Output of a DFT surrogate for possibly hypothetical materials (not calculations).

We ran ML-r2SCAN+rVV10 with HSE06 band edges on a Ti₂AlC(0001) [P6₃/mmc] contact on magnesium antimonide (101̄1) [P3̄m1] (remark: this method failed a lab check) and found that its ΦBn is -0.29 eV.
We ran ML-r2SCAN with HSE06 band edges on a Sb dopant on a S site in HFeSCl₂ in Cmcm (at the allowed chemical potentials that minimize its formation energy) (remark: further charges may be stable) and found that its defect formation energy at mid-gap is 1.80 eV.
We ran ML-HSE06 on Ba₅Sb₃H in I4/mcm and found that its predicted electronic band gap is 1.18 eV.
We ran an ML model of a dielectric-dependent hybrid + SOC on the PbZrₓSn₁₋ₓO₃ (x = 0.75)/lanthanum scandate heterojunction, (001) orientation, at the in-plane lattice constant of SrGeO₃ (remark: this method failed a lab check) and found that its valence band step from LaScO₃ to PbZr₀.₇₅Sn₀.₂₅O₃ is 0.75 eV.
We ran ML-r2SCAN+rVV10 on BaAu₂PdSe₄ in I222 and found that its hole effective mass is 0.64 mₑ.
We ran ML-r2SCAN+rVV10 on a-Mg₀.₂₉C₀.₇₁ (ρ = 2.755 g/cm³) (remark: a learned potential made the glass) and found that its E_form is 0.31 eV atom⁻¹.
When TlCuMnCl₄ in Imma is calculated with ML-r2SCAN+U, the hole effective mass is 5.4 mₑ.
When KNa₃Sr₄As₄ in I4/mmm is calculated with ML-r2SCAN+rVV10, the shear modulus G is 23.0 GPa.